Surrogate-model predictions

When interstitial chromium next to interstitial chromium in zinc-blende GaAs (space group F-43m, #216) is calculated with ML-HSE06, the E_bind for E_F = E_v + E_g/2 (positive if bound) is 0.41 eV.